These calculated values have been blurred a little, so none is exact.

The approximate DFT (r2SCAN) data give the upper bound on the migration barrier (within the (0 1 0) plane) for silver hopping between interstitial positions in ordered ferroelectric Hf0.5Zr0.5O2 (Pc, +1 charge state) as about 1.54 eV.
For reference, the approximate DFT (r2SCAN) upper bound on the migration barrier (in all three dimensions) for gold hopping between interstitial positions in monoclinic HfO2 (P2_1/c, -1 charge state) (remark: The r2SCAN search in 96 sites also met a path whose top is at only about 1.6 eV) is about 3.3 eV.
For P migration by the vacancy mechanism in NiSi (Pnma, orthorhombic, on Si's site, paired with a vacancy of Si), the upper bound on the migration barrier (in all three dimensions) at the approximate DFT (r2SCAN) level of theory is about 1.7 eV.
Approximate DFT (r2SCAN) predicts the upper bound on the migration barrier (in all three dimensions) for the zinc–vacancy pair moving on the aluminum sublattice in wurtzite AlN (P6_3mc, -4 charge state) (remark: The guest and the vacancy have formal charges of one sign, so they may repel, and be kept together only by the definition) to be 2.6 eV.
Evaluating the upper bound on the migration barrier (within the (0 1 0) plane) for bromine hopping between interstitial positions in ordered ferroelectric Hf0.5Zr0.5O2 (Pc, +1 charge state) with approximate DFT (r2SCAN) gives about 1.90 eV.
According to approximate DFT (r2SCAN), the upper bound on the migration barrier (within the (0 1 0) plane) for hafnium hopping between interstitial positions in monoclinic ZrO2 (P2_1/c, +2 charge state) equals 2.67 eV.
Method: approximate DFT (r2SCAN); property: upper bound on the migration barrier (in all three dimensions); structure: palladium hopping between interstitial positions in wurtzite GaN (P6_3mc, neutral); value: 1.94 eV.
